- Ru2VO7 (Pnna): ML-r²SCAN+rVV10 ΔEf -1.58 eV atom⁻¹
- amorphous Ti87Au8Ta5 oxide: ML-r²SCAN (remark: a learned potential made the glass) static k value 31.4
- Hg3Cd5As4Br4 (P2/m): ML-HSE06 predicted electronic band gap 1.72 eV
- Sr deposited on H-terminated diamond(110): ML-r²SCAN specific interface energy γi -0.59 J m⁻²
- glassy Nb2O5–Lu2O3–TiO2 (60.2 mol% Nb2O5, 25 mol% Lu2O3, 14.8 mol% TiO2): ML-r²SCAN with HSE06's shift (remark: a learned potential made the glass; this method failed a lab check) predicted Tauc band gap 4.28 eV
- La2NiMnO6 (P2_1/c): ML-r²SCAN+U and HSE06 ε(0) 22.4
- B2Pt(CN)4 (Pccn): ML-r²SCAN valence-band hole effective mass 0.83 mₑ
- glassy Ga2O3–Nb2O5 (69 mol% Ga2O3, 31 mol% Nb2O5): ML-r²SCAN+rVV10 (remark: a learned potential made the glass) energy of formation -2.31 eV atom⁻¹